Estimates, from a fitted model

# ML-estimated volume resistivity [μΩ·cm]; ML-estimated volume per atom [Å³]; ML-estimated bulk modulus [GPa]; ML-estimated Young's modulus [GPa]
Ce0.6Y0.4Pd2P2: 69 16.8 110 139
TaGeRu (P4/nmm, No. 129): 154 15.2 220 227
Sc3SnZn (Pm-3m, No. 221): 95 22 74 123
HoIrAl: 56 18.7 130 120
TbEuP3Pd2Ru: 128 17.3 110 139
La0.66Lu0.34As (Fm-3m, No. 225): 211 27 80 109
GdCuRu3 (Pm-3m): 58 16.1 160 175
Gd2Al2Pb: 83 24 65 99